Output of a DFT surrogate (not simulated directly):

| Formula | Symmetry | Case | Method | Remark | Result |
|---|---|---|---|---|---|
| Ag2Ba2TeSeF2 | P4mm | - | ML-DFT-r2SCAN | - | electron effective mass including polaronic renormalisation 0.403 mₑ |
| Nb4Zn13 | C2/m | - | ML-DFT-r2SCAN | - | average volume per atom 14.7 Å³ per atom |
| Ce4GaPS2 | P2 | - | ML-DFT-r2SCAN | - | Young's modulus of elasticity 97 GPa |
| ZrInAgTe4 | Cm | - | ML-r2SCAN+rVV10 | - | cohesive energy of the solid 3.64 eV per atom |
| Si | Fd-3m | Nb on Si's site, in the growth that favours it most | ML-r2SCAN with HSE06 band edges | further charges may be stable | energy of formation for net charge +2 with the electron chemical potential at the VBM 3.11 eV |
| (11-20) Sr6YAlB6O18 surface | R-3 | - | ML-DFT-r2SCAN | - | occupied surface-state energy referenced to the valence band top 0.373 eV |
| Ni3Y2La4Ba3O15 | R3m | - | ML-r2SCAN+U | - | max. phonon frequency 676 cm⁻¹ |
| Sn7ZnBa2 | P-4m2 | - | ML-DFT-r2SCAN | - | unscreened Drude plasma frequency ħω_p 4.87 eV |
| ScHf5Y3B6Sb | P-3m1 | - | ML-DFT-r2SCAN | - | bulk-to-shear modulus ratio 1.52 |
| WCoYNaO6 | P2_1 | - | ML-r2SCAN+U+rVV10 | - | largest site-resolved magnetic moment 2.64 Bohr magnetons |
| Pd8AuWTa2 | P6/mmm | - | ML-DFT-r2SCAN | - | interband imaginary permittivity ε″ at 0.5 eV 44.5 |
| YNa6Zn6 | Immm | - | ML-DFT-r2SCAN | - | electronic density of states at the Fermi level N(E_F) 0.443 per eV per atom |
| AlAgMnTa | F-43m | - | ML-DFT-r2SCAN | - | Debye temperature from the mean phonon frequency 353 K |
| RhPd10Sr3Ba10 | R-3m | - | ML-DFT-r2SCAN | - | minimum unscreened ħω_p over polarizations 2.02 eV |
| Ra2IrAuC | P4/mmm | - | ML-r2SCAN+rVV10 | - | mean imaginary part of the interband dielectric function from 800 to 2500 nm 7.9 |
| GaPN2 | C2/c | - | ML-DFT-r2SCAN | - | energy separation ΔE to the next valence band 0.549 eV |
| AgScO2 | R-3m | - | ML-DFT-r2SCAN | - | conduction-band effective mass along c 0.52 mₑ |
| Mg4TiNiSb7Ru | Pmmm | - | ML-DFT-r2SCAN | - | stiffness coefficient c12 52 GPa |
| SrGeN2 | Cmce | at 300 K | ML-DFT-r2SCAN | - | volumetric heat capacity at constant volume 2.13 MJ/(m³ K) |
| Ir2TaZr | P4/mmm | - | ML-DFT-r2SCAN | - | R at λ = 450 nm 53.9 % |
| SnTlKF6 | P-31c | - | ML-DFT-r2SCAN | - | optical birefringence 0.018 |
| Sc6As2PTe3 | C2/m | - | ML-DFT-r2SCAN | - | mean imaginary part of the interband dielectric function from 800 to 2500 nm 6.5 |
| Ce2LaK3S6 | C2/m | - | ML-r2SCAN+rVV10 and r2SCAN | - | electron effective mass including polaronic renormalisation 2.46 mₑ |
| Hf4MoS | C2/m | - | ML-DFT-r2SCAN | - | C_abs/V of a small sphere in water (700–1350 nm) 4.64 μm²/μm³ |